- amorphous La0.65Si0.19Al0.16O1.595: an ML model of a learned potential specific mass 5.20 g/cm^3
- BaNa5I7 (space group P1): ML-r2SCAN+rVV10 B0 15.6 GPa
- 4H-SiC(000-1) contacted by TaMoN: ML-r2SCAN with HSE06 band edges (remark: this method failed a lab check) Schottky barrier to the conduction band 1.27 eV
- BaSr4Ca3At12I4 (space group Cm): ML-r2SCAN+rVV10 shear modulus μ 6.6 GPa
- Sr3Ir (space group P-31m), (11-20) surface: ML-RPBE RPBE adsorption energy of H -0.55 eV
- Ga3Cr2Mn5Si5O25 (space group P-1): ML-HSE06 hybrid DFT high-frequency dielectric constant ε∞ 3.59
- HgPb2Cl6 (space group C2/m): ML-r2SCAN+rVV10 conduction-band effective mass 0.81 m₀
- MnPb2O4 (space group P42/mbc): ML-HSE06 hybrid DFT estimated electronic band gap 2.02 eV